Machine-learning estimates for possibly hypothetical materials

| compound | space group | system | functional | remark | result |
|---|---|---|---|---|---|
| Pr3In6Co2Si10 | I4mm | (100) surface | ML-r2SCAN+rVV10 | - | surface energy σ 1.03 J/m^2 |
| Hf₅Ti₂N₈(101) surface | #12 | - | ML-r2SCAN | - | E_vac − EF 2.42 eV |
| monolayer MoSSe (S side down) on In(101) | - | - | ML-r2SCAN+rVV10 with HSE06 band edges | this method failed a lab check | electron injection barrier 0.18 eV |
| CaSnF₆ | #225 | N dopant on a Sn site | ML-r2SCAN with HSE06 band edges | further charges may be stable | (1+/0) CTL above the VBM 3.14 eV |
| K₂Ba₁₅ThTi₇S₃₂ | #8 | - | ML-HSE06 | - | estimated electronic band gap 2.75 eV |
| C16H17NO4 | P21 | - | ML-r2SCAN | - | static relative permittivity 3.78 |
| LiIn₂Rh₃O₈ | #160 | - | ML-r2SCAN | - | enthalpy of formation -1.37 eV atom⁻¹ |
| tetragonal YSi₂ (001)/Ba₃P₄ (010) interface | - | - | ML-r2SCAN+rVV10 with HSE06 band edges | this method failed a lab check | electron injection barrier 0.53 eV |
| amorphous Si85Bi15 oxynitride with 50% N | - | - | ML-r2SCAN+rVV10 | a learned potential made the glass | Young's modulus E 134 GPa |
| RbCaF₃ (110) with a Zr₂Se (010) overlayer | - | - | ML-r2SCAN+rVV10 | this method failed a lab check | work of separation 1.12 J/m^2 |
| AgSbOS | #4 | - | ML-r2SCAN | without LO-TO splitting | maximum zone-center phonon frequency (no LO-TO splitting) 585 1/cm |
| Li₃Y₃SnS₈ | #166 | - | ML-r2SCAN | - | bulk modulus B 43.6 GPa |